Learned estimates of DFT results for known or invented materials.

- monoclinic KHf4TaNbN9 (space group C2): ML-r²SCAN formation energy -1.5 eV per atom
- YRu3B2 (space group P6/mmm): ML-r2SCAN+rVV10 formation energy -0.5 eV per atom